Estimates for ideal, clean interfaces

| Formula | Method | Remark | Result |
|---|---|---|---|
| P42/mnm IrO2(100) on Im-3m Cs(111) | estimated r2SCAN+rVV10 | - | work of separation per unit area 1.78 J/m2 |
| R-3m CaCN2(11-20) on R-3m MgCN2(01-12) | estimated r2SCAN+rVV10 | - | work of separation per unit area 0.64 J/m2 |
| P4/mbm Ta3B2(110) on Pnnm CaBr2(010) | estimated r2SCAN+rVV10 | this method failed a lab check: work of separation | work of separation per unit area 0.94 J/m2 |
| Al (111)–TiAl-terminated antiperovskite-structured Ti3AlN (001) interface | estimated r2SCAN+rVV10 | this method has passed no lab check, and failed one on pairs that react | interface separation energy 2.43 J/m2 |
| Pd3Sn (110) [Pm-3m] on a W (110) [Im-3m] substrate | estimated r2SCAN+rVV10 | - | work of separation per unit area 4.54 J/m2 |
| Nb5Se4 (100) [I4/m] on a MnBi (10-10) [P63/mmc] substrate | estimated r2SCAN+rVV10 | - | work of separation per unit area 0.79 J/m2 |
| Pd4S (100) [P-421c] on an YZn (110) [Pm-3m] substrate | estimated r2SCAN+rVV10 | - | work of separation per unit area 4.04 J/m2 |
| Cu2GeTe3 (121) [Imm2] on a NdGa2 (0001) [P6/mmm] substrate | estimated r2SCAN+rVV10 | - | work of separation per unit area 2.16 J/m2 |